Surrogate-model predictions

ML-predicted r2SCAN run on TiO2 (space group I41/amd), P on interstitial sites carrying total charge +3, anatase finished: migration enthalpy = 1.73 eV
estimated HSE06 run on AlN, Na on the Al site paired with a Al vacancy in the -5 charge state, wurtzite finished: migration barrier = 2.54 eV
surrogate r2SCAN run on Sc2O3 (space group Ia-3), Co(i) [+1], bixbyite finished: energy barrier for diffusion (excluding formation) = 1.34 eV
ML-r2SCAN run on cuprite Cu2O, Si interstitial [+2] finished: hopping barrier for long-range diffusion = 0.81 eV